Estimates for ideal, clean interfaces

| Formula | Functional | Remark | W_sep [J/m2] |
|---|---|---|---|
| film of hexagonal NbB₂(101̄1) on orthorhombic SrSn(010) | estimated r2SCAN+rVV10 | - | 1.23 |
| film of cubic GaN(111)A on trigonal MgCl₂(0001) | estimated r2SCAN+rVV10 | - | 0.27 |
| P6/mmm ThNi2(10-10) on C2/m AlNbO4(001) | estimated r2SCAN+rVV10 | this method failed a lab check: work of separation | 1.62 |
| P4/mmm MnPt(101) on P4mm BaTiO3(100) | estimated r2SCAN+rVV10 | this method failed a lab check: work of separation | 1.59 |
| Cu(001) on CaWO4(112) (scheelite structure) | estimated r2SCAN+rVV10 | this method failed a lab check: a work of adhesion's change between two substrates | 0.78 |
| film of hexagonal Be(0001) on orthorhombic YSi(111) | estimated r2SCAN+rVV10 | - | 2.18 |
| CuPd(110) on CoSi(001) (FeSi structure) | estimated r2SCAN+rVV10 | this method has passed no lab check, and failed one on pairs that react | 3.63 |
| Im-3m Mo(110) on I-42m V3S(110) | estimated r2SCAN+rVV10 | - | 4.07 |